Task: estimate the ML-r2SCAN+rVV10 result for glassy Si-Al-La-O-N (cation ratio Si:Al:La = 49:38:13, N/(N+O) = 0.14) (remark: a learned potential made the glass).
Answer: material density 3.33 g/cm³

Q: What does ML-r2SCAN+rVV10 give for amorphous P53Co27Si20 oxide (remark: a learned potential made the glass)?
A: The material density is 2.95 g/cm³.